Inset: Cu3Te2Pd2; ML-estimated shear modulus G = 22.4 gigapascals.
Inset: CrCO4; ML-estimated shear modulus G = 44.6 gigapascals.